Machine-learning estimates, not calculations

Ta2Ni(110)/PdCoO2(01-12) by estimated r2SCAN+rVV10 -> work of separation 4.16 J m-2
SrSnO3(001) (orthorhombic perovskite type)–NiAl(110) interface by estimated r2SCAN+rVV10 (remark: this method failed a lab check: a work of adhesion's change between two substrates) -> work of separation 2.07 J m-2
Nb2O5(100) (B-type pentoxide type)–Ce(001) interface by estimated r2SCAN+rVV10 (remark: this method failed a lab check: a work of adhesion's change between two substrates) -> work of separation 2.48 J m-2
hexagonal MoTe2(0001)/AlInAs2(001) [zincblende (100)] by estimated r2SCAN+rVV10 -> work of separation 0.35 J m-2
Li(110)/TiAl(001) by estimated r2SCAN+rVV10 -> work of separation 2.26 J m-2
Pm-3m ScRh3(111) on P63mc PbI2(0001) [4H polytype] by estimated r2SCAN+rVV10 (remark: this method failed a lab check: work of separation) -> work of separation 0.68 J m-2
CoSi(111)/Na3Sb(0001) by estimated r2SCAN+rVV10 (remark: this method failed a lab check: work of separation) -> work of separation 1.23 J m-2
Cmce CoGe2(111) on Im-3m Ta(110) by estimated r2SCAN+rVV10 -> work of separation 3.87 J m-2
MgO(100)/Cu2HgSiSe4(110) by estimated r2SCAN+rVV10 -> work of separation 0.27 J m-2
LaMg3(110)/NiSb2(010) by estimated r2SCAN+rVV10 -> work of separation 1.95 J m-2
KErS2(10-14)/CdSnAs2(110) by estimated r2SCAN+rVV10 -> work of separation 0.49 J m-2
tetragonal MoO2(001)/NaInS2(10-14) by estimated r2SCAN+rVV10 (remark: this method failed a lab check: work of separation) -> work of separation 0.77 J m-2